crystal  symmetry  case  functional  remark  result
MgCrF6  R-3, #148  -  ML-r2SCAN+U shifted to the HSE06 gap  -  threshold energy for direct absorption of 1 per micrometer 3.2 eV
RuPtRh18W4  P4/mmm, #123  -  ML-r²SCAN  -  smallest intraband plasma frequency 3.9 eV
RbAlMo2O8  P-3m1  -  ML-r²SCAN  -  speed of sound (transverse waves) 2.8 km s⁻¹
Pb2EuP2O8  R-3m, #166  -  ML-r²SCAN  -  ab-plane effective electron mass 0.7 m₀
BaInCuS3  Cmcm, #63  -  ML-r²SCAN  -  ΔE(VB1–VB2) 0.01 eV
Ba3YbRhO6  R-3c, #167  -  ML-r2SCAN shifted to the HSE06 gap  -  ordinary-ray index of refraction at a wavelength of 589 nm 2.0
lutetium stannate  Fd-3m, #227  C_O center, at the defect's most favorable μ limit  ML-r2SCAN with HSE06 band edges  further charges may be stable  E_form at the VBM (q = 0) 5.6 eV
ordered ScAlSn0.5Si0.5  Amm2, #38  -  ML-r²SCAN  -  cohesive energy with SOC 4.4 eV per atom
La3Rh2Al7  R-3m, #166  -  ML-r²SCAN  -  best-axis ρλ 16 ×10⁻¹⁶ Ω m²
Ca3IO7  Cm  -  ML-r2SCAN shifted to the HSE06 gap  -  absorption coefficient at 589 nm from direct transitions 0 per μm
SrMg2Pt4Sn4  I-42m, #121  -  ML-r²SCAN  -  smallest intraband plasma frequency 2.9 eV
C3H16N6O2Se3  Cm  -  ML-r2SCAN with spin–orbit coupling  -  spin-splitting energy ΔE (VB) 5.9 meV
LaPdGe  Pnma, #62  -  ML-r²SCAN  -  ratio of absorption cross-section to particle volume for a small sphere suspended in water at wavelengths of 400 to 700 nm 15 μm²/μm³
Ba2MgZn2Ga2Cu5  Fmmm, #69  -  ML-r²SCAN  -  lowest plasmon excitation energy 11 eV
RbAgCO3  Ibca  -  ML-r2SCAN shifted to the HSE06 gap  -  birefringence Δn at long wavelengths 0.11
BeInPSe  P4/mmm, #123  -  ML-HSE06  -  estimated lowest direct energy gap with spin–orbit effects 1.4 eV